ML estimates

Al15In3Co16S5 in R-3m by ML-r²SCAN → electrical resistivity at 300 K 35.6 μΩ-cm
Al7Ga7SbAsN16 in P1, no. 1 by ML-r2SCAN+rVV10 → ΔE_f -0.92 eV atom⁻¹
Hf5Sn3B in P63/mcm, (10-10) surface by ML-r²SCAN → surface energy γ 1.49 J/m^2
Zr3Al4C6 in R-3m by ML-r²SCAN → average linear thermal expansion coefficient at 300 K 6.1 ppm/°C